Values estimated by a neural network (not simulated directly)

compound & space group & functional & remark & result \\
\hline
Pt2In5Ge & Pmmm & ML-r2SCAN & - & estimated bandgap 0.00 eV \\
amorphous Cu51Ti49 oxide & - & ML-r²SCAN with HSE06's shift & a learned potential made the glass; this method failed a lab check & estimated optical band gap Eg from the Tauc plot 3.67 eV \\